Estimates, from a fitted model

# ML-estimated bandgap [eV]; ML-estimated electronic dielectric constant
Cs$_2$EuI$_6$Na is 2.0, 3.74
S$_6$SbTlZr$_2$ is 1.5, 7.6
FeIn$_2$P$_3$ is 0.45, 15.6
Ag$_2$Co$_2$I$_6$O$_{20}$Pb is 2.6, 4.36
Zn$_{0.6}$Mn$_{2.4}$O$_4$ is 2.0, 5.1
Ru$_{0.9}$Ir$_{0.1}$Se$_2$ is 0.79, 16.1
CsTl0.63Rb0.27Cl3 is 3.1, 2.87
Ga$_{0.68}$In$_{0.32}$As$_{0.33}$Sb$_{0.67}$ is 0.52, 13.8
Ga$_{1.9}$In$_{0.1}$SiPbSe$_6$ is 2.2, 7.6
S$_8$SeSrV$_2$ [#62] is 1.3, 6.3
Li$_{0.09}$Na$_{0.91}$AsSe$_2$ is 1.7, 7.1
CdKSb is 0.33, 10.5
Ga$_5$Se$_6$ is 2.1, 7.1
BaMnO$_6$Si$_2$ is 4.5, 2.88
NaDyCuCl6 is 2.7, 2.91
Mo$_3$H$_{18}$C$_9$Se$_6$N$_{11}$ is 2.6, 3.99
BrMo$_4$O$_{21}$Sb$_5$Y$_4$ is 1.8, 4.90
AsLaMnS [#129] is 0.9, 9.2
Cd$_3$K$_6$Ni$_2$O$_8$ is 1.8, 3.38
Lu2Se3 is 2.4, 6.4
AgFeOS is 1.1, 7.9
Sr$_{1.9}$Be$_{0.1}$NbN$_3$ is 2.5, 5.6
AgGaS$_4$Si is 3.4, 5.4
DyCl$_{0.96}$Br$_{0.04}$O is 5.7, 3.91